Predictions of a model fitted to DFT for materials that may not exist (not simulated directly):

crystal & functional & remark & static dielectric constant \\
\hline
amorphous SiCaO$_x$N$_y$ (Si:Ca = 77:23, O:N = 63:37) & ML-r2SCAN meta-GGA & a learned potential made the glass & 8.0 \\
amorphous Hf$_{0.42}$Al$_{0.23}$Y$_{0.19}$Si$_{0.16}$O$_{1.79}$ & ML-r2SCAN meta-GGA & a learned potential made the glass & 13.9 \\
amorphous Ti49Sn42Mg9 oxide & ML-r2SCAN meta-GGA & a learned potential made the glass & 19.7 \\
amorphous La50Bi50 oxide & ML-r2SCAN meta-GGA & a learned potential made the glass & 22.6 \\
amorphous Ge$_{0.31}$Se$_{0.39}$S$_{0.3}$ & ML-r2SCAN meta-GGA & a learned potential made the glass & 6.88 \\
amorphous Zn$_{0.42}$W$_{0.33}$Ge$_{0.25}$O$_{1.91}$ & ML-r2SCAN meta-GGA & a learned potential made the glass & 10.2 \\
amorphous Al$_{0.81}$B$_{0.19}$O$_{1.5}$ & ML-r2SCAN meta-GGA & a learned potential made the glass & 7.6 \\
amorphous Sn32Ge21Te47 & ML-r2SCAN meta-GGA & a learned potential made the glass & 40.9 \\
amorphous Ge15Se64Te21 & ML-r2SCAN meta-GGA & a learned potential made the glass & 12.5 \\
amorphous Mo58Si42 oxide & ML-r2SCAN meta-GGA & a learned potential made the glass & 7.8 \\
amorphous MgGeO$_x$N$_y$ (Mg:Ge = 51:49, O:N = 50:50) & ML-r2SCAN meta-GGA & a learned potential made the glass & 10.8 \\
amorphous Ta$_{0.73}$Ba$_{0.27}$O$_{2.095}$ & ML-r2SCAN meta-GGA & a learned potential made the glass & 16.3 \\
amorphous Bi$_{0.75}$Ga$_{0.15}$Mg$_{0.06}$W$_{0.04}$O$_{1.53}$ & ML-r2SCAN meta-GGA & a learned potential made the glass & 23.5 \\
amorphous Al$_{0.6}$Pb$_{0.23}$Lu$_{0.17}$O$_{1.385}$ & ML-r2SCAN meta-GGA & a learned potential made the glass & 12.4 \\
amorphous W$_{0.19}$As$_{0.32}$Se$_{0.49}$ & ML-r2SCAN meta-GGA & a learned potential made the glass & 12.5 \\
amorphous B54Al28Mg13Si5 oxynitride with 46% N & ML-r2SCAN meta-GGA & a learned potential made the glass & 6.95 \\
amorphous Zn$_{0.74}$Al$_{0.22}$La$_{0.04}$O$_{1.13}$ & ML-r2SCAN meta-GGA & a learned potential made the glass & 12.0 \\
amorphous TiScBO$_x$N$_y$ (Ti:Sc:B = 78:17:5, O:N = 90:10) & ML-r2SCAN meta-GGA & a learned potential made the glass & 28.8 \\
amorphous Hf29Zr29Y25Ti17 oxide & ML-r2SCAN meta-GGA & a learned potential made the glass & 21.9 \\
amorphous La45Ta42Pb13 oxide & ML-r2SCAN meta-GGA & a learned potential made the glass & 21.8 \\
amorphous Ta$_{0.78}$Al$_{0.15}$B$_{0.07}$O$_{2.28}$ & ML-r2SCAN meta-GGA & a learned potential made the glass & 15.1 \\
amorphous Si$_{0.64}$Ca$_{0.19}$Ga$_{0.17}$O$_{1.725}$ & ML-r2SCAN meta-GGA & a learned potential made the glass & 6.44 \\
Al-Ge-O glass (cation ratio Al:Ge = 75:25) & ML-r2SCAN meta-GGA & a learned potential made the glass & 8.9 \\
amorphous SiYO$_x$N$_y$ (Si:Y = 82:18, O:N = 94:6) & ML-r2SCAN meta-GGA & a learned potential made the glass & 6.19 \\